ML estimates:

iodine in hexagonal close-packed cobalt at 600 K by ML-r2SCAN meta-GGA => free energy of segregation to grain boundaries -1.16 eV
Sr in Mo at 600 K by ML-r2SCAN meta-GGA => free energy of segregation to grain boundaries -2.24 eV
Ir dissolved in Al at 700 K by ML-r2SCAN meta-GGA => free energy of segregation to grain boundaries -0.62 eV
Au dissolved in Pt at 700 K by ML-r2SCAN meta-GGA => free energy of segregation to grain boundaries -0.15 eV
Y dissolved in Ag at 400 K by ML-r2SCAN meta-GGA => free energy of segregation to grain boundaries -0.48 eV
O dissolved in Cu at 500 K by ML-r2SCAN meta-GGA => free energy of segregation to grain boundaries -0.87 eV
Na in Ag at 450 K by ML-r2SCAN meta-GGA => free energy of segregation to grain boundaries -0.28 eV
indium in hexagonal close-packed cobalt at 800 K by ML-r2SCAN meta-GGA => free energy of segregation to grain boundaries -0.58 eV
Ga dissolved in W at 550 K by ML-r2SCAN meta-GGA => free energy of segregation to grain boundaries -1.01 eV
Br in Au at 600 K by ML-r2SCAN meta-GGA => free energy of segregation to grain boundaries -0.56 eV
O in Cu at 550 K by ML-r2SCAN meta-GGA => free energy of segregation to grain boundaries -0.85 eV
Tc dissolved in W at 650 K by ML-r2SCAN meta-GGA => free energy of segregation to grain boundaries -0.62 eV